Every entry in this file is a machine-learned estimate of what the listed functional would return, not a calculated or measured result. Some random noise has been added.

As for CuAu(101) in contact with C49-type TiSi2(010) across an interface containing H at a dose of 2.4e14 cm^-2 (remark: this method has passed no lab check, and failed one on pairs that react), the work of separation after relaxation with ML-predicted r2SCAN+rVV10 comes out at 2.8 J/m2.
The entry for Mg(0001)/W-ended WC(0001) (tungsten carbide structure) with 10.6 Cr atoms per square nanometre between film and substrate (remark: not checked against measurements) records the ML-predicted r2SCAN relaxed adhesion energy (work per area to split the interface, minimized over which surface keeps the impurity) as 2.5 J/m².
Our ML-predicted r2SCAN estimate of the relaxed work of adhesion for Ir(111)/M′-fergusonite-type YTaO4(010) with 3.7e14 atoms/cm² of C between film and substrate (remark: not checked against measurements) is about 0.25 J/m².
The ML-predicted r2SCAN+rVV10 functional places the film-substrate work of separation (including relaxation, with the impurity remaining on the surface where it is more stable) for the Au(001)/rock salt-type NaF(001) interface after the addition of Al at a coverage of 1 ML (remark: this method failed a lab check: a work of adhesion's change between two substrates) at 0.6 J/m².
